Values estimated by a neural network (not simulated directly).

| compound | symmetry | theory | elastic constant C33 [GPa] |
|---|---|---|---|
| HfSc5N4 | C2/m | ML-r2SCAN meta-GGA | 296 |
| hexagonal Ta2Te3S | P-6m2 | ML-r2SCAN+rVV10 | 40 |
| Mn3Ni3Be2 | Cmmm | ML-r2SCAN meta-GGA | 203 |
| orthorhombic La2NbRh2 intermetallic | Immm | ML-r2SCAN meta-GGA | 126 |
| YB2O5 | Pbam | ML-r2SCAN+U | 282 |
| Ca5Ga2Rh | I4/mcm | ML-r2SCAN meta-GGA | 50 |
| trigonal Ba2Y2S5 (barium yttrium sulfide) | P-3 | ML-r2SCAN meta-GGA | 94 |
| Ta2Fe3In | P63/mmc | ML-r2SCAN meta-GGA | 314 |
| tetragonal MgCoP (magnesium cobalt phosphide) | P4/nmm | ML-r2SCAN meta-GGA | 210 |
| orthorhombic Ba2InGaSe5 (barium indium gallium selenide) | Cmc2_1 | ML-r2SCAN+rVV10 | 57 |
| triclinic La2AuAg4In3 intermetallic | P1 | ML-r2SCAN meta-GGA | 92 |
| Ca4Ta2O9 | P-3c1 | ML-r2SCAN meta-GGA | 186 |
| monoclinic NdNb4P2Pd14 | Pm | ML-r2SCAN meta-GGA | 249 |
| monoclinic Pt2Al3 intermetallic | C2/m | ML-r2SCAN meta-GGA | 290 |
| triclinic Dy5Fe2O12 (dysprosium iron oxide) | P1 | ML-r2SCAN+U | 248 |
| MgIr2Si2 | I4/mmm | ML-r2SCAN meta-GGA | 298 |
| orthorhombic Y2Th3AlCu4Ge6 | Pmma | ML-r2SCAN meta-GGA | 176 |
| orthorhombic UNiSnSe2 (uranium nickel tin selenide) | Amm2 | ML-r2SCAN meta-GGA | 105 |
| monoclinic Tb3Er3In2Fe2S14 | C2/m | ML-r2SCAN and HSE06 | 113 |
| hexagonal Nb6Al3Fe2Si4Ge3 | P6_3/mmc | ML-r2SCAN meta-GGA | 311 |
| La12InSc3 | P4/mmm | ML-r2SCAN meta-GGA | 49 |
| monoclinic SrCaNp2O8 (strontium calcium neptunium oxide) | C2/m | ML-r2SCAN+U | 208 |
| tetragonal Cu2CdO4 (copper cadmium oxide) | P4/nmm | ML-r2SCAN meta-GGA | 120 |
| orthorhombic CaBi3Pd15Pt3Au12 | Pnma | ML-r2SCAN meta-GGA | 189 |
| orthorhombic CrRh3Zn2 intermetallic | Cmmm | ML-r2SCAN meta-GGA | 268 |
| triclinic La3Mg3Ti9Bi14 intermetallic | P1 | ML-r2SCAN meta-GGA | 110 |
| Ba3AgHBrF3 | Imm2 | ML-r2SCAN meta-GGA | 52 |
| orthorhombic La3Mn3Co3Si6Ir2 | Cmm2 | ML-r2SCAN meta-GGA | 191 |
| rhombohedral Zn3Sb2Te4Ir3 | R-3 | ML-r2SCAN meta-GGA | 173 |
| tetragonal Y5IrIn4 intermetallic | P4/mmm | ML-r2SCAN meta-GGA | 84 |
| tetragonal NbPtGa2 intermetallic | P4/mmm | ML-r2SCAN meta-GGA | 238 |
| ScCo12B6 | Fmmm | ML-r2SCAN meta-GGA | 411 |